A machine-learned model estimated all of the following values to approximate the stated functional; they are not calculations or measurements. Some random noise has been added.

Method: ML-predicted r2SCAN; property: solute segregation energy (energy with the dopant at its preferred interface site less that with it in the semiconductor); structure: vanadium at an interstitial site where amorphous ErLaO3 meets Si(001) (remark: an idealized interface; a learned potential made the glass); value: about -5.4 eV.
The ML-predicted r2SCAN prediction for the segregation energy (dopant energy at the best interface site minus that inside the semiconductor) of the Te_Si substitutional defect at the buried interface of Cu-covered Si(111) (remark: an idealized interface) is about -1.66 eV.
The short answer is that the ML-predicted r2SCAN dopant segregation energy (best interface site relative to the semiconductor interior, negative if the interface is preferred) for interstitial Sc at an interface site in the Er5Si3/Ge(001) stack (remark: an idealized interface) is -2.49 eV.
System: the Ti_i defect at the interface of Si(001) with an overlayer of La (remark: an idealized interface); functional: ML-predicted r2SCAN; best-site segregation energy (interface minus semiconductor interior): -1.1 eV.
